## V4CAs2 in Pbam
ML-r²SCAN results
mean linear thermal expansion at 300 K: 8.5 ppm/K

## Sc5Si6Mo6C in I4/mcm
ML-r2SCAN, quasi-harmonic to first order results
mean linear thermal expansion at 300 K by r2SCAN: 7.4 10⁻⁶/K

## CsTaWN4 in P63
ML-r2SCAN, quasi-harmonic to first order results
mean linear thermal expansion at 300 K by r2SCAN: 4.9 10⁻⁶/K

## Ag5B3 in I4/mcm
ML-r2SCAN, quasi-harmonic to first order results
mean linear thermal expansion at 300 K by r2SCAN: 17.5 10⁻⁶/K

## CoGa3 in P42/mnm
ML-r²SCAN results
mean linear thermal expansion at 300 K: 10.7 ppm/K

## MnVSb2O8 in I-43m
ML-r2SCAN+U results
mean linear thermal expansion at 300 K: 5.4 ppm/K

## TiNbN2 in I41/amd
ML-r²SCAN results
mean linear thermal expansion at 300 K: 7.2 ppm/K

## PtS2 in Pbca
ML-r2SCAN+rVV10 results
mean linear thermal expansion at 300 K: 6.6 ppm/K